We used a machine-learned model to estimate what the named method would give for every value below; these are not calculations or measurements. Some random noise has been added.

The estimated HSE06 number for the binding energy of one Ga atom in place of a host Si atom and the Ni_Si substitutional defect side by side in SiGe, ordered as zinc blende (the real alloy is random) (remark: all defects neutral) is 0.32 eV.
With the estimated r2SCAN functional, the work of adhesion (energy per area to part the interface into relaxed surfaces, leaving the impurity where the energy is lower) for CoSi2(111) (fluorite structure) coated with Bi(0001), with B at 7.4 atoms per nm² at the boundary (remark: not checked against measurements) works out to about 0.2 J/m².
For the pair dissociation energy (energy needed to split the neutral pair into isolated neutral defects) for substitutional vanadium on the Al site paired with one Cu atom in an interstitial position at nearest-neighbour distance in rhombohedral LaAlO3, the estimated HSE06 value is 0.4 eV.
Based on estimated r2SCAN, the segregation energy (dopant energy at the best interface site minus that inside the semiconductor) for vanadium at an interstitial site at the interface that Ge(110) forms with Ta (remark: an idealized interface) is estimated at -3.9 eV.
According to estimated r2SCAN, the segregation energy (negative when the best interface site is more stable than a site inside the semiconductor) for substitutional N at the buried interface of NbB2 (AlB2 type)-covered Si(110) (remark: an idealized interface) equals about -2.4 eV.
If you need the binding energy (drop in energy from two distant neutral defects to one neutral pair) for the Zr_Si substitutional defect and the Au interstitial side by side in SiGe, ordered as zinc blende (the real alloy is random), estimated HSE06 gives about 2.30 eV.
Modelling the Sc interstitial added to a vacancy decorated with three Al on adjacent substitutional sites in Si (remark: all defects neutral) with estimated HSE06, one finds that the interstitial-to-cluster binding energy is about 2.2 eV.
For the Pt(111)/andalusite-type Al2SiO5(001) junction incorporating 4.1e14 Cl atoms per square centimetre (remark: this method failed a lab check: a work of adhesion's change between two substrates), the relaxed work of separation (impurity left on the energetically preferred surface) at the estimated r2SCAN+rVV10 level of theory is 0.6 J/m2.
For a pair of adjacent defects in silicon comprising substitutional Sn on the Si site and Sn occupying one Si site (remark: all defects neutral), the pair binding energy at the estimated HSE06 level of theory is 0.0 eV.
For the defect binding energy (pair and separate parts all uncharged, positive means bound) of fluorite CaF2 with the F vacancy sitting right next to the Ru-on-Ca substitution, estimated HSE06 yields 0.5 eV.
